# Surrogate-model predictions for real and hypothetical materials

[ML-r2SCAN] Rh2IrPd (Pmmm): plasma frequency = 7.08 eV
[ML-r2SCAN] Fe3NiO (Pm-3m): plasma frequency = 3.91 eV
[ML-r2SCAN] Sr2RhPdIn4 (Cm): plasma frequency = 4.02 eV
[ML-r2SCAN] Sc2Pt5Al3 (Cmc2_1): plasma frequency = 2.95 eV
[ML-r2SCAN] TbNi2Si3 (I4/mmm): plasma frequency = 4.29 eV
[ML-r2SCAN] Rh31Zn (Pm-3m): plasma frequency = 7.01 eV
[ML-r2SCAN] TaMoCN (Pmm2): plasma energy in r2SCAN = 1.78 eV
[ML-r2SCAN] Fe8CuNi6Pd6 (Cmmm): plasma frequency = 5.60 eV